Approximate values from a learned model

Calculations on InTeSe(110) (P2_1/c) (from the bulk band edges) with ML-HSE06 yield an ionization potential of 5.45 eV.
With ML-r2SCAN+rVV10 with HSE06 band edges, we obtain for Nb(110) on Sc2O3(110) (bixbyite structure) an electron barrier of 1.50 eV.
With ML-r²SCAN, we obtain for RaCd (Pm-3m) a bulk modulus of 20.1 GPa.
Calculations on Bi (0001)/NiSi2 (111) with ML-r2SCAN+rVV10 (remark: this method failed a lab check) yield a work of separation of 0.76 J/m².
With ML-HSE06, on the structure from r2SCAN, we obtain for calcium metatantalate (CaTa2O6) (P-4) an electronic permittivity in HSE06 of 4.34.
With ML-r2SCAN with HSE06 band edges, we obtain for interstitial H in MgZnTe2 (Pmc21) (in the growth that favours it most) (remark: further charges may be stable) a formation energy with Fermi level in mid gap of 1.79 eV.
With ML-r2SCAN+rVV10, we obtain for a neutral Ag vacancy in Pt2Ag3 (R-3m) (Ag-rich) a defect formation energy of 0.99 eV.
Calculations on the PtAl2/In2AsP (001) interface with ML-r2SCAN with HSE06 band edges (remark: this method failed a lab check) yield an electron barrier of 0.00 eV.